Estimates, from a fitted model

For each compound: ML-estimated volume per atom [Å³]; ML-estimated Young's modulus E [GPa]; ML-estimated modulus of rigidity [GPa]; ML-estimated coefficient of thermal conductivity [W m⁻¹ K⁻¹]
Ba₂H₆Sr₄O₄F 16.1 68 28.0 1.7
LiCrGe 14.9 96 40.0 4.5
AlMg₃As₃ 23 73 28.9 2.7
Fe₄Mo 12.3 245 92 14
monoclinic Ge₀.₀₅Si₀.₉₅Pb₂S₄ (P2₁/c, #14) 25 38.3 15.3 0.65
CoH₅C₃BrO₅ 11.5 29.4 11.8 1.7
H₉C₆IN₂Cl₂ 12.8 12.8 5.1 1.8
GaH₈C₄Cl₃S 14.0 10.8 4.20 1.4
MnAs₁₂P₄S₁₂Br 27 23.5 9.4 1.5
Co₃Te₂P₀.₀₄As₁.₉₆O₁₄ 12.1 118 46.0 3.7
CoSi₃₄O₄ 18.0 141 57 8
Rb3CoS0.1O1.9 25 26.6 9.7 1.0
Fe14SiRu 12.0 212 81 18
monoclinic K₂MoCrI₂O₁₂ (P2₁/c, #14) 15.7 37.9 14.8 1.0
LiSbS₃Pb 23 38.4 15.9 0.64
TiVGe₂H₇NO₅ 10.2 58 21.7 1.5